Estimated by a model fitted to DFT

Task: estimate the surrogate r2SCAN+rVV10 result for InP (111)A with a KYS2 (0001) overlayer.
Answer: work of separation 0.4 J/m²

Q: What does surrogate r2SCAN+rVV10 give for Y5Si3 (0001) with a CuAu (001) overlayer?
A: The work of separation is 3.47 J/m².

Q: What does surrogate r2SCAN+rVV10 give for I41md NbP(001) on Pca21 HfO2(110) (remark: this method failed a lab check: work of separation)?
A: The work of separation is 2.35 J/m².

Task: estimate the surrogate r2SCAN+rVV10 result for Zr3AlN (021) with a TaTe4 (100) overlayer.
Answer: work of separation 1.85 J/m²

Task: estimate the surrogate r2SCAN+rVV10 result for InS (010) with a Cu2GeTe3 (010) overlayer (remark: this method failed a lab check: work of separation).
Answer: work of separation 0.56 J/m²

Q: What does surrogate r2SCAN+rVV10 give for P-6m2 ZrTe(11-20) on Im-3m Ta(100)?
A: The work of separation is 2.66 J/m².

Task: estimate the surrogate r2SCAN+rVV10 result for a Ga (010)/Mo2N (101) stack (remark: this method has passed no lab check, and failed one on pairs that react).
Answer: work of separation 2.7 J/m²

Q: What does surrogate r2SCAN+rVV10 give for P63/mmc C(0001) on Fm-3m Au(110)?
A: The work of separation is 0.51 J/m².

Q: What does surrogate r2SCAN+rVV10 give for Cr (110) with a V8N (100) overlayer?
A: The work of separation is 5.09 J/m².

Task: estimate the surrogate r2SCAN+rVV10 result for Ccce AuSn4(001) on Pm-3m PaIr3(111).
Answer: work of separation 2.88 J/m²

Task: estimate the surrogate r2SCAN+rVV10 result for P4/mmm FePd(101) on Fm-3m Co2FeSi(110).
Answer: work of separation 3.5 J/m²

Q: What does surrogate r2SCAN+rVV10 give for a Cd (0001)/corundum-structured Al2O3 (11−20) stack (remark: this method failed a lab check: a work of adhesion's change between two substrates)?
A: The work of separation is 0.52 J/m².

Task: estimate the surrogate r2SCAN+rVV10 result for Sr2PdO3 (001) with a SmSI (0001) overlayer.
Answer: work of separation 0.37 J/m²

Q: What does surrogate r2SCAN+rVV10 give for orthorhombic SrZrO3 (001) with a ZrH2 (112) overlayer (remark: this method failed a lab check: work of separation)?
A: The work of separation is 1.99 J/m².

Task: estimate the surrogate r2SCAN+rVV10 result for a Ba (110)/CaTiO3 (001) stack (remark: this method failed a lab check: a work of adhesion's change between two substrates).
Answer: work of separation 1.13 J/m²

Q: What does surrogate r2SCAN+rVV10 give for MgO (100) with a SrGd2O4 (001) overlayer?
A: The work of separation is 0.64 J/m².

Task: estimate the surrogate r2SCAN+rVV10 result for an Al (001)/LiCl (110) stack (remark: this method failed a lab check: a work of adhesion's change between two substrates).
Answer: work of separation 0.26 J/m²

Q: What does surrogate r2SCAN+rVV10 give for rhombohedral Ga2O3 (10-11) with a ThIr5 (11-21) overlayer (remark: this method failed a lab check: work of separation)?
A: The work of separation is 2.47 J/m².

Task: estimate the surrogate r2SCAN+rVV10 result for SnO2 (100) with a Pd2B (110) overlayer (remark: this method failed a lab check: work of separation).
Answer: work of separation 0.99 J/m²

Task: estimate the surrogate r2SCAN+rVV10 result for cubic TaN (100) with a Zr3Te (100) overlayer.
Answer: work of separation 2.35 J/m²

Q: What does surrogate r2SCAN+rVV10 give for Pd3Te2 (010) with a FePd (001) overlayer?
A: The work of separation is 3.13 J/m².

Q: What does surrogate r2SCAN+rVV10 give for GaAs (100) with a Zr5Al3C (10-10) overlayer (remark: this method failed a lab check: work of separation)?
A: The work of separation is 2.44 J/m².

Q: What does surrogate r2SCAN+rVV10 give for Ge2Sb2Te5 (0001) with a tetragonal HfO2 (001) overlayer?
A: The work of separation is 0.36 J/m².

Q: What does surrogate r2SCAN+rVV10 give for P63/mmc Ta4AlC3(0001) on R-3m Bi2Te3(0001) (remark: this method failed a lab check: work of separation)?
A: The work of separation is 2.1 J/m².

Task: estimate the surrogate r2SCAN+rVV10 result for MgB2 (10-10) with a ZrRu (110) overlayer.
Answer: work of separation 4.57 J/m²

Task: estimate the surrogate r2SCAN+rVV10 result for a Rh (001)/K-ended KMgF3 (001) stack (remark: this method failed a lab check: a work of adhesion's change between two substrates).
Answer: work of separation 0.41 J/m²

Task: estimate the surrogate r2SCAN+rVV10 result for Fm-3m InTe(110) on Fm-3m RbBr(100) (remark: this method failed a lab check: work of separation).
Answer: work of separation 0.22 J/m²

Q: What does surrogate r2SCAN+rVV10 give for NiO (100) with a PmPo (100) overlayer (remark: this method failed a lab check: work of separation)?
A: The work of separation is 1.14 J/m².

Q: What does surrogate r2SCAN+rVV10 give for CsF (100) with a MgGeAs2 (001) overlayer?
A: The work of separation is 0.29 J/m².

Task: estimate the surrogate r2SCAN+rVV10 result for KLaO2 (10-14) with a NdZn (111) overlayer (remark: this method failed a lab check: work of separation).
Answer: work of separation 0.97 J/m²

Task: estimate the surrogate r2SCAN+rVV10 result for Fm-3m SnTe(100) on Pmmm KAuO2(011).
Answer: work of separation 0.45 J/m²

Task: estimate the surrogate r2SCAN+rVV10 result for Zn(0001) on ZnO(11−20) (wurtzite structure) (remark: this method failed a lab check: a work of adhesion's change between two substrates).
Answer: work of separation 1.02 J/m²